Within ML-r²SCAN, a neutral strontium vacancy in Ni₃Au₃Sr in Pmmn (strontium chemical potential at its upper limit) is found to have a formation energy of the unrelaxed defect of 3.79 eV.
Within ML-r²SCAN, a neutral platinum vacancy in ZnPt₂BaSi in I4̄m2 (platinum chemical potential at its upper limit) is found to have a formation energy of the unrelaxed defect of 2.27 eV.
Within ML-r²SCAN, a neutral Sc vacancy in Ca3Sc(AlO3)3 in C2/c (Sc-rich) is found to have a formation energy of the unrelaxed defect of 16.1 eV.
Within ML-r²SCAN, a neutral Dy vacancy in DyPdAs in Pnma (Dy-rich) is found to have a formation energy of the unrelaxed defect of 4.22 eV.
Within ML-r²SCAN, a neutral aluminum vacancy in Sr₆AlRhB₆O₁₈ in R3̄ (aluminum chemical potential at its upper limit) is found to have a formation energy of the unrelaxed defect of 13.2 eV.
Within ML-r²SCAN, a neutral palladium vacancy in PdHf₂ in I4/mmm (palladium chemical potential at its upper limit) is found to have a formation energy of the unrelaxed defect of 2.38 eV.
Within ML-r²SCAN, a neutral magnesium vacancy in Mg₂₄La₅ in I4₁22 (magnesium chemical potential at its upper limit) is found to have a formation energy of the unrelaxed defect of 1.04 eV.
A neutral silver vacancy in Ag₂As₄O₁₁ in R3̄c (silver chemical potential at its upper limit) was studied in ML-r²SCAN, where its formation energy of the unrelaxed defect equals 1.24 eV.
A neutral titanium vacancy in BiRuTi in P6̄2m (titanium chemical potential at its upper limit) was studied in ML-r²SCAN, where its formation energy of the unrelaxed defect equals 1.87 eV.
A neutral calcium vacancy in Ca₃B₄Ru₅Rh in P4mm (calcium chemical potential at its upper limit) was studied in ML-r²SCAN, where its formation energy of the unrelaxed defect equals 3.57 eV.
A neutral Ge vacancy in SrNiGe12Pt6 in C2/c (Ge-rich) was studied in ML-r²SCAN, where its formation energy of the unrelaxed defect equals 2.08 eV.
Within ML-r²SCAN+U, a neutral oxygen vacancy in In₈Ba₈O₂₃ in I4mm (oxygen chemical potential at its upper limit) is found to have a formation energy of the unrelaxed defect of 1.13 eV.